At the ML-r2SCAN level, SiO2/HfO2 (amorphous, oxide dipole layer with Sc/Pr = 75/25) (remark: a learned potential made the glass; this method failed a lab check; the HfO2 is largely crystalline) shows a V_t shift of -0.27 V.

According to ML-r2SCAN, SiO2/HfO2 (amorphous, oxide dipole layer with Mo/Mg = 50/50) (remark: a learned potential made the glass; this method failed a lab check; the HfO2 is largely crystalline) has a V_t shift of -0.24 V.

According to ML-r2SCAN, amorphous SiO2/HfO2 with an oxide layer of Te, at 10.9×10¹⁴ cations/cm² (remark: a learned potential made the glass; this method failed a lab check; the HfO2 is largely crystalline) has a V_t shift of -0.91 V.

According to ML-r2SCAN, amorphous SiO2/HfO2 with an oxide layer of 50% B and 50% W (remark: a learned potential made the glass; this method failed a lab check; the HfO2 is largely crystalline) has a V_t shift of -0.21 V.

At the ML-r2SCAN level, SiO2/HfO2 (amorphous, oxide dipole layer with Ba/Bi = 50/50) (remark: a learned potential made the glass; this method failed a lab check; the HfO2 is largely crystalline) shows a V_t shift of -1.16 V.

At the ML-r2SCAN level, SiO2/HfO2 (amorphous, oxide dipole layer with Lu/P = 50/50) (remark: a learned potential made the glass; this method failed a lab check; the HfO2 is largely crystalline) shows a V_t shift of -0.27 V.

At the ML-r2SCAN level, amorphous SiO2/HfO2 with an oxide layer of 50% P and 50% Ra (remark: a learned potential made the glass; this method failed a lab check; the HfO2 is largely crystalline) shows a V_t shift of -0.85 V.

At the ML-r2SCAN level, amorphous SiO2/HfO2 with an oxide layer of 75% Mo and 25% U (remark: a learned potential made the glass; this method failed a lab check; the HfO2 is largely crystalline) shows a V_t shift of -0.24 V.

According to ML-r2SCAN, amorphous SiO2/HfO2 with an oxide layer of 50% Sc and 50% Sn (remark: a learned potential made the glass; this method failed a lab check; the HfO2 is largely crystalline) has a V_t shift of -0.10 V.

At the ML-r2SCAN level, amorphous SiO2/HfO2 with an oxide layer of 75% P and 25% Be (remark: a learned potential made the glass; this method failed a lab check; the HfO2 is largely crystalline) shows a V_t shift of -0.31 V.

At the ML-r2SCAN level, amorphous SiO2/HfO2 with a dipole layer of Ce oxide (remark: a learned potential made the glass; this method failed a lab check; the HfO2 is largely crystalline) shows a V_t shift of -0.49 V.

At the ML-r2SCAN level, amorphous SiO2/HfO2 with a dipole layer of Ho oxide (remark: a learned potential made the glass; this method failed a lab check; the HfO2 is largely crystalline) shows a V_t shift of -0.34 V.